Predictions of a model fitted to DFT for possibly hypothetical materials (not simulated directly)

We ran ML-r²SCAN with HSE06 band edges on the WGe2/GaN(000-1) interface (remark: this method failed a lab check) and found that its n-SBH is 0.5 eV.